# Properties predicted by machine learning for possibly hypothetical materials (not simulated directly)

Calculations on IrNi$_{3}$Ga$_{2}$Al$_{3}$Sr [R3, rhombohedral] with ML-r2SCAN meta-GGA yield a bulk modulus of 102 GPa. With ML-r²SCAN+rVV10 with HSE06 band edges, we obtain for I4/mmm Ca2ZnN2(001) on F-43m BN(110) a valence offset (film less substrate) of 3.92 eV. With ML-HSE06 hybrid DFT, we obtain for Cu$_{2}$MgAs$_{2}$ [P$\bar{3}$m1, trigonal] a predicted band gap of 0.00 eV. With ML-r2SCAN meta-GGA, we obtain for Sn$_{2}$Ca$_{3}$Si$_{4}$O$_{14}$ [C2/c, monoclinic] a mean electron effective mass of 2.16 m_e. With ML-r²SCAN+rVV10, we obtain for amorphous B53Hf47 oxide (remark: a learned potential made the glass) a formation energy of -3.14 eV/atom. Calculations on Al$_{2}$La$_{4}$O$_{9}$ [Cm, monoclinic] with ML-r²SCAN+U yield a shear modulus of 52 GPa. Calculations on AgMo$_{6}$C [Amm2, orthorhombic] with ML-r2SCAN meta-GGA yield a shear modulus of 101 GPa. With ML-HSE06 with spin–orbit coupling, we obtain for the InAs–In$_{0.75}$Al$_{0.1875}$Ga$_{0.0625}$As heterointerface on a (110) ZnTe substrate (remark: this method failed a lab check) an electron barrier from the first layer into the second of 0.15 eV. With ML-r²SCAN+rVV10, we obtain for a neutral Si vacancy defect in Fe$_{2}$Si$_{4}$O$_{11}$ [P$\bar{1}$, triclinic] (μ_Si at the Si-rich limit) a formation energy of 12.56 eV. With ML-HSE06 hybrid DFT, we obtain for Y on Cd's site in CdSnSbP [Cc] (remark: further charges may be stable) a transition level above valence band (+1/0) of 0.59 eV. Calculations on the In$_{0.125}$Al$_{0.8125}$Ga$_{0.0625}$As$_{0.6875}$P$_{0.3125}$–AlAs$_{0.8125}$Sb$_{0.1875}$ heterointerface on a (001) GaAs substrate with ML-HSE06 with spin–orbit coupling (remark: this method failed a lab check) yield an electron barrier from the first layer into the second of -0.05 eV. With ML-r2SCAN meta-GGA, we obtain for AgRb$_{3}$Ge$_{4}$(100) surface [Pmmn, orthorhombic] (from the bulk band edges) an ionization energy of 2.93 eV. Calculations on CaAs$_{2}$O$_{6}$ [P$\bar{3}$1m, trigonal] with ML-r2SCAN meta-GGA yield a mean lattice thermal conductivity with one isotope of each element at 300 K by the Boltzmann equation in r2SCAN of 17.2 W/(m K). With ML-r²SCAN+rVV10, we obtain for La$_{6}$P$_{3}$TeSe$_{2}$ [P6$_{3}$22, hexagonal] a plasma frequency of 3.04 eV. Calculations on Ag2Pd2O7 [Imma] with ML-DFT (PBEsol) yield a shear modulus of 68 GPa. With ML-r²SCAN+rVV10, we obtain for ordered Cs$_{0.5}$Rb$_{0.5}$ScO$_{2}$ [Pc, monoclinic] a mean electron effective mass of 0.57 m_e.